Surrogate-model predictions

ML-r²SCAN+rVV10 gives P4/mcc NbTe4(100) on P-6m2 ZrTe(11-20) a work of separation of 1.1 J/m².
ML-r²SCAN+rVV10 gives an AlF3(10-11)/MgO2H2(0001) stack a work of separation of 0.3 J/m².
ML-r²SCAN+rVV10 gives Cu(111) on a Ta-terminated tungsten carbide-structured TaN(10−12) substrate (remark: this method has passed no lab check, and failed one on pairs that react) a work of separation of 3.7 J/m².
ML-r²SCAN+rVV10 gives a Mo5Ge3(110)/MgWO4(010) stack (remark: this method failed a lab check: work of separation) a work of separation of 1 J/m².
ML-r²SCAN+rVV10 predicts that a RuO2(100)/BiAlO3(11-20) stack (remark: this method failed a lab check: work of separation) has a work of separation of 2.6 J/m².
ML-r²SCAN+rVV10 predicts that a Ni3P(101)/TiGe2(001) stack has a work of separation of 3.2 J/m².
ML-r²SCAN+rVV10 predicts that an YZn(110)/TaTe4(100) stack has a work of separation of 1.7 J/m².
ML-r²SCAN+rVV10 predicts that a Ta2C(01-11)/CuInTe2(103) stack (remark: this method failed a lab check: work of separation) has a work of separation of 2.1 J/m².
ML-r²SCAN+rVV10 predicts that I-4 Ti3Ge(101) on I41md TaP(101) has a work of separation of 3.8 J/m².
ML-r²SCAN+rVV10 predicts that Ta(110) on a Mg-terminated MgB2(0001) substrate (remark: this method has passed no lab check, and failed one on pairs that react) has a work of separation of 3.1 J/m².
ML-r²SCAN+rVV10 predicts that a Mo5Si3(101)/MgV2O6(001) stack (remark: this method failed a lab check: work of separation) has a work of separation of 2.3 J/m².
ML-r²SCAN+rVV10 predicts that Fm-3m HoAs(100) on R-3m NaTmS2(10-14) (remark: this method failed a lab check: work of separation) has a work of separation of 1.4 J/m².
ML-r²SCAN+rVV10 predicts that a Nb4O5(100)/Ir2P(110) stack has a work of separation of 3.9 J/m².
ML-r²SCAN+rVV10 gives an YbHg(110)/UO2F2(0001) stack (remark: this method failed a lab check: work of separation) a work of separation of 1.9 J/m².
ML-r²SCAN+rVV10 predicts that a ThNi2(10-11)/Pd3Te2(010) stack has a work of separation of 2.7 J/m².
ML-r²SCAN+rVV10 gives Im-3m V(100) on F-43m TiNiSn(110) (remark: this method failed a lab check: work of separation) a work of separation of 3.6 J/m².
ML-r²SCAN+rVV10 predicts that a TaN(11-20) [P-6m2]/Fe(110) stack has a work of separation of 3.7 J/m².
ML-r²SCAN+rVV10 gives P63/mmc Pm(0001) on I4/mcm Ni2B(211) a work of separation of 3.7 J/m².
ML-r²SCAN+rVV10 predicts that a MoN(10-10)/NiMnSb(100) stack has a work of separation of 3.2 J/m².
ML-r²SCAN+rVV10 predicts that a trigonal Si3N4(10-10)/SrTa2O6(100) stack has a work of separation of 2.6 J/m².
ML-r²SCAN+rVV10 predicts that a BaCl2(001)/NaInSe2(01-12) stack has a work of separation of 0.4 J/m².
ML-r²SCAN+rVV10 predicts that Fm-3m Pb(100) on P-3m1 Ag2F(10-10) has a work of separation of 1.1 J/m².
ML-r²SCAN+rVV10 gives a Ti3B4(001)/NbIr(110) stack a work of separation of 4.2 J/m².
ML-r²SCAN+rVV10 gives a Mo2GaC(0001)/LuIr2(110) stack a work of separation of 5.2 J/m².